Task: estimate the ML-r²SCAN result for ScPtFeIn (P-31m).
Answer: rms Fermi velocity 2.91 ×10⁵ m/s

Task: estimate the ML-r²SCAN+rVV10 result for cubic TaIr₃(110) with a trigonal Co₂AlSi₂(011̄1) overlayer.
Answer: contact potential 0.06 eV

Q: What does ML-r²SCAN and r²SCAN+rVV10 give for K₂LiInP₂ (C2/m)?
A: The refractive index is 2.50.

Q: What does ML-r²SCAN give for CuMnCr₄Se₈ (F4̄3m)?
A: The rms Fermi velocity is 2.62 ×10⁵ m/s.

Task: estimate the ML-r²SCAN result for SrCaTa2Ge2 (P4mm).
Answer: lowest plasma frequency 0.73 eV

Q: What does ML-r²SCAN give for ZnHfPtCu (F4̄3m)?
A: The rms Fermi velocity is 5.47 ×10⁵ m/s.

Q: What does ML-r²SCAN give for Y₃FeO₆ (Cmc2₁)?
A: The largest thickness coupling k2 is 0.17 %.

Task: estimate the ML-r²SCAN result for Ti₂MnPd₃ (Pmma).
Answer: density 8.59 g/cm³